Estimates, from a fitted model

ML-estimated thermal conductivity [W m⁻¹ K⁻¹]
Ge4 Na12 O17 Y2, 2.67
Er2 O23 Si7 Tm2 Yb2, 4.28
CaMg0.99SiNi0.01O4, 3.19
La1 Li1 Te2, 1.35
Er0.75Pr0.25As1.67, 4.81
Sr0.16Ba0.84SnO3, 5.0
Cs4HgCl6, 0.380
MnP0.0968As0.8712, 5.9